Rough figures, taken from calculations and perturbed at random

approximate HSE06 predicts that Ti replacing a Hf atom paired with a H atom at an interstitial site in o-HfO2 (space group Pca21) (remark: some electrons of Ti_Hf–H_i(-6) may be the host's own; Ti_Hf–H_i(-6) may not be converged) has a ε(-3/-6) referenced to the valence band edge of 5.86 eV.